Surrogate-model predictions

{"compound": "Ir (001) on top of OsO2 (101) (rutile type)", "method": "ML-r2SCAN+rVV10", "remark": "this method has passed no lab check, and failed one on pairs that react", "work of interfacial separation per unit area [J m⁻²]": 3.2}
{"compound": "TiSi2 (001) (Fddd)/tetragonal YSi2 (001) interface", "method": "ML-r2SCAN+rVV10", "interface separation energy [J m⁻²]": 2.3}
{"compound": "Fm-3m Co(100) on Fd-3m TiW(110) [bcc (110)]", "method": "ML-r2SCAN+rVV10", "interface separation energy [J m⁻²]": 5.7}
{"compound": "NbIr3 (100)/Zr (10-10) interface", "method": "ML-r2SCAN+rVV10", "interface separation energy [J m⁻²]": 5.9}
{"compound": "Ti2O (10-10)/SrZnO2 (001) interface", "method": "ML-r2SCAN+rVV10", "remark": "this method failed a lab check: work of separation", "interface separation energy [J m⁻²]": 4}
{"compound": "Hf (0001)/Cu (110) interface", "method": "ML-r2SCAN+rVV10", "interface separation energy [J m⁻²]": 3.8}
{"compound": "Pt (110)/Pd7Se2 (001) interface", "method": "ML-r2SCAN+rVV10", "interface separation energy [J m⁻²]": 3.2}
{"compound": "P42/n Zr3Si(110) on Fd-3m YIr2(110)", "method": "ML-r2SCAN+rVV10", "interface separation energy [J m⁻²]": 4.9}